| Compound | Symmetry | Method | Permittivity at 633 nm (ε2) |
|---|---|---|---|
| AgGaIr6 | No. 51 | ML-r2SCAN | 34.5 |
| AlSrZn2 | No. 63 | ML-r2SCAN | 21.6 |
| BaAg2Tl10 | Fmmm | ML-r2SCAN | 21.1 |
| Cu3OSi2 | No. 99 | ML-r2SCAN | 15.3 |
| CrIr2Ru | No. 71 | ML-r2SCAN | 44.1 |
| CuGaRh2 | No. 225 | ML-r2SCAN | 18.0 |
| Al6Ni9Sc5Si3 | No. 43 | ML-r2SCAN | 18.2 |
| MnNb4Ni18Si | No. 123 | ML-r2SCAN | 40.1 |
| Ga4KPt4 | No. 97 | ML-r2SCAN | 13.9 |
| Ca2Pd2Sr | No. 15 | ML-r2SCAN | 8.9 |
| CuIr6Zr | No. 123 | ML-r2SCAN | 31.7 |
| Ce6Zn23Cu13As3 | P-1 | ML-r2SCAN | 22.0 |
| BiScZr2 | No. 63 | ML-r2SCAN | 16.9 |
| Y3Au2Ga4 | C2/m | ML-r2SCAN | 20.3 |
| Ag4Au2Pd3 | No. 12 | ML-r2SCAN | 14.5 |
| AuCoSc2 | No. 38 | ML-r2SCAN | 19.5 |
| Fe8Sb | No. 139 | ML-r2SCAN | 19.4 |
| Sc3S4 | Cmmm | ML-r2SCAN+rVV10 | 0.2 |
| Ga9Sr3Zn2 | No. 71 | ML-r2SCAN | 27.3 |
| Ba2PdCuSn4 | Amm2 | ML-r2SCAN | 13.2 |
| Ti2NiIn | P4/mmm | ML-r2SCAN | 18.5 |
| Ag7MgRuSi2Sr4 | No. 109 | ML-r2SCAN | 14.5 |
| NPtTa2 | No. 63 | ML-r2SCAN | 25.8 |
| Bi5In2Ni3 | No. 164 | ML-r2SCAN+rVV10 | 26.4 |
| LaCu4Sn | Cmmm | ML-r2SCAN | 14.7 |
| NbNi2C2 | C2/m | ML-r2SCAN | 20.1 |
| GaFeRuMn | F-43m | ML-r2SCAN | 26.7 |
| Po4Pt3 | No. 166 | ML-r2SCAN+rVV10 | 22.8 |
| Cu3In4Mg2 | No. 64 | ML-r2SCAN | 24.9 |
| AuCs5K4 | No. 204 | ML-r2SCAN | 2.2 |
| Ru5SiZn4 | No. 123 | ML-r2SCAN | 8.0 |
| SnPt2 | Fd-3m | ML-r2SCAN | 27.7 |